Learned estimates of DFT results for possibly hypothetical materials:

ML-HSE06 run on SrZnF₄ (I4₁/a), O_F (remark: further charges may be stable) finished: charge-state transition level (+/0) referenced to the VBM = 1.67 eV
ML-DD-RSH-CAM run on RbCaMgCuSe₃ (C2/m), Ca_Se (remark: further charges may be stable) finished: charge-state transition level (+/0) referenced to the VBM = 2.21 eV
ML-HSE06 run on Ca₂SnGeTe₄ (Cm), Hᵢ (remark: further charges may be stable) finished: charge-state transition level (+/0) referenced to the VBM = 0.43 eV
ML-r2SCAN with HSE06 band edges run on Ca₂HfO₄ (Pbam), Nb_Hf (remark: further charges may be stable) finished: charge-state transition level (+/0) referenced to the VBM = 3.73 eV